Estimates, from a fitted model

For each compound: ML-estimated highest Raman-active frequency [THz]; ML-estimated bulk modulus [gigapascals]
Si2.7Ce0.3N4 is 34 199
ErMgO3 (erbium magnesium oxide) is 19 161
KAl3ZnH12 (potassium aluminum zinc hydride) is 62 13.3
AsBi3S4F6 is 17 37.8
intermetallic ScFe is 7.7 100
SnCr2O4 (tin chromium oxide) is 20 129
Mn0.61Nb0.39C (manganese niobium carbide) is 22 242
Zr(TeO4)2 is 27 128